{"formula": "Sr5Si3", "sg": "P4/ncc, No. 130", "case": "(001) surface", "xc": "ML-r²SCAN", "electron work function [eV]": 3.5}
{"formula": "Mg3Ge3V2O12", "sg": "C2/c", "xc": "ML-r2SCAN+U", "electron effective mass m* [m_0]": 23}
{"formula": "BeGeN2", "sg": "I-42d", "case": "Mn on Ge's site", "xc": "ML-HSE", "remark": "further charges may be stable", "transition level ε(0/+1) measured from the VBM [eV]": 1.3}
{"formula": "Fm-3m Ir(110)/I4/mmm Sr4As2O(001) interface", "xc": "ML-r2SCAN+rVV10", "remark": "this method failed a lab check", "ideal work of separation (W_sep) [J/m^2]": 2.2}
{"formula": "Tl2HgTe2", "sg": "P-3m1", "xc": "ML-r2SCAN+rVV10", "B0 [GPa]": 24}
{"formula": "PbDy2Te4", "sg": "P-1, No. 2", "xc": "ML-r2SCAN+rVV10", "effective mass of holes [m_0]": 0.5}
{"formula": "C7H12N6", "sg": "P-1, No. 2", "xc": "ML-r2SCAN+rVV10", "E_form [eV/atom]": -0.1}
{"formula": "Ti12GeC3O32", "sg": "P3", "case": "interstitial Ti", "xc": "ML-r2SCAN with HSE06 band edges", "remark": "further charges may be stable", "transition level ε(0/+1) measured from the VBM [eV]": 3.7}
{"formula": "CsGaSb4", "sg": "Pnma, No. 62", "case": "antimony on the gallium site", "xc": "ML-r2SCAN with HSE06 band edges", "remark": "further charges may be stable", "transition level ε(0/+1) measured from the VBM [eV]": 0.4}
{"formula": "Ag(001) on a KBr(110) substrate", "xc": "ML-r2SCAN+rVV10 with HSE06 band edges", "Schottky barrier height for electrons [eV]": 2.2}
{"formula": "RhIr3B4", "sg": "P6_3/m, No. 176", "case": "B_Ir + Ir_B antisite pair, charge: 0", "xc": "ML-r²SCAN", "antisite pair formation energy (nearby sites) [eV]": 3.1}
{"formula": "LaNiGe2", "sg": "Cmcm, No. 63", "case": "(011) surface", "xc": "ML-r2SCAN+rVV10", "E_surf [J/m^2]": 1.4}
{"formula": "amorphous TiO2–SiO2 (61 mol% TiO2, 39 mol% SiO2)", "xc": "ML-r²SCAN", "remark": "a learned potential made the glass", "formation energy per atom (ΔEf) [eV/atom]": -2.9}
{"formula": "P63/mmc Mo2GaC(0001) on Fm-3m Cu(100), fit 2", "xc": "ML-r2SCAN+rVV10", "remark": "this method failed a lab check", "ideal work of separation (W_sep) [J/m^2]": 4.3}
{"formula": "AlAs0.25P0.75/Si0.25Ge0.75 on Si0.75Ge0.25(001)", "xc": "ML-HSE06 + SOC", "remark": "this method failed a lab check", "ΔEc (second layer relative to the first layer) [eV]": 0.3}
{"formula": "Cd(0001) on a MgF2(101) substrate", "xc": "ML-r2SCAN+rVV10 with HSE06 band edges", "Schottky barrier height for electrons [eV]": 2.6}